# Values estimated by a neural network for real and hypothetical materials (not calculations)

Crystal; Space group; Functional; Predicted band gap [eV]
B1 Hf8 N8 Si7; P4/mmm, no. 123; ML-r2SCAN meta-GGA; 0.00